## a-Ga₁₀Se₉₀
ML-r²SCAN+rVV10 results
remark: a learned potential made the glass
modulus of elasticity in tension: 14.5 GPa

## amorphous 46.8SnO₂-16.9In₂O₃-13Al₂O₃-23.4WO₃ (mol%)
ML-r²SCAN+rVV10 results
remark: a learned potential made the glass
modulus of elasticity in tension: 106 GPa

## amorphous 75.4Y₂O₃-24.6MgO (mol%)
ML-r²SCAN+rVV10 results
remark: a learned potential made the glass
modulus of elasticity in tension: 112 GPa

## amorphous Ti53P33Y14 oxide
ML-r²SCAN+rVV10 results
remark: a learned potential made the glass
modulus of elasticity in tension: 86 GPa

## amorphous 85.1TiO₂-14.9Ta₂O₅ (mol%)
ML-r²SCAN+rVV10 results
remark: a learned potential made the glass
modulus of elasticity in tension: 112 GPa

## amorphous N61Bi25Zr14 oxide
ML-r²SCAN+rVV10 results
remark: a learned potential made the glass
modulus of elasticity in tension: 44.8 GPa

## amorphous Sn71Si17Ta12 oxide
ML-r²SCAN+rVV10 results
remark: a learned potential made the glass
modulus of elasticity in tension: 107 GPa

## amorphous 85Ta₂O₅-12La₂O₃-3Bi₂O₃ (mol%)
ML-r²SCAN+rVV10 results
remark: a learned potential made the glass
modulus of elasticity in tension: 86 GPa

## amorphous 59.7Ta₂O₅-31.9HfO₂-8.4Al₂O₃ (mol%)
ML-r²SCAN+rVV10 results
remark: a learned potential made the glass
modulus of elasticity in tension: 101 GPa

## amorphous 69.5Nb₂O₅-30.5SnO₂ (mol%)
ML-r²SCAN+rVV10 results
remark: a learned potential made the glass
modulus of elasticity in tension: 72 GPa

## amorphous Co93Nb4Hf3
ML-r²SCAN results
remark: a learned potential made the glass; the modulus is about 15% above a fully relaxed glass's
modulus of elasticity in tension: 159 GPa

## amorphous 45.1SnO₂-22In₂O₃-26.8ZnO-6.1ZrO₂ (mol%)
ML-r²SCAN+rVV10 results
remark: a learned potential made the glass
modulus of elasticity in tension: 115 GPa

## amorphous 95.8SiO₂-4.2Nb₂O₅ (mol%)
ML-r²SCAN+rVV10 results
remark: a learned potential made the glass
modulus of elasticity in tension: 64 GPa

## Fe₅₄In₂₄Ca₂₂ metallic glass
ML-r²SCAN results
remark: a learned potential made the glass; the modulus is about 15% above a fully relaxed glass's
modulus of elasticity in tension: 55 GPa

## amorphous 64PbO-31TeO₂-5GeO₂ (mol%)
ML-r²SCAN+rVV10 results
remark: a learned potential made the glass
modulus of elasticity in tension: 29.6 GPa

## amorphous Si71Al15Zr14 oxynitride with 63% N
ML-r²SCAN+rVV10 results
remark: a learned potential made the glass
modulus of elasticity in tension: 178 GPa

## amorphous 41.8In₂O₃-36.9SnO₂-21.3ZrO₂ (mol%)
ML-r²SCAN+rVV10 results
remark: a learned potential made the glass
modulus of elasticity in tension: 116 GPa

## a-Ge₅₆Sb₁₁Te₃₃
ML-r²SCAN+rVV10 results
remark: a learned potential made the glass
modulus of elasticity in tension: 39.8 GPa

## Ba₇₉B₁₃Hf₈ metallic glass
ML-r²SCAN results
remark: a learned potential made the glass; the modulus is about 15% above a fully relaxed glass's
modulus of elasticity in tension: 16.5 GPa

## amorphous Al44Ta30Ti26 oxide
ML-r²SCAN+rVV10 results
remark: a learned potential made the glass
modulus of elasticity in tension: 121 GPa

## amorphous 53SiO₂-27TiO₂-20HfO₂ (mol%)
ML-r²SCAN+rVV10 results
remark: a learned potential made the glass
modulus of elasticity in tension: 79 GPa

## a-Mg₂₁S₈Se₇₁
ML-r²SCAN+rVV10 results
remark: a learned potential made the glass
modulus of elasticity in tension: 21.2 GPa

## amorphous 62.1SiO₂-19.3Al₂O₃-18.6K₂O (mol%)
ML-r²SCAN+rVV10 results
remark: a learned potential made the glass
modulus of elasticity in tension: 50.1 GPa

## amorphous 37HfO₂-33.7SnO₂-20.7ZnO-8.7Ga₂O₃ (mol%)
ML-r²SCAN+rVV10 results
remark: a learned potential made the glass
modulus of elasticity in tension: 127 GPa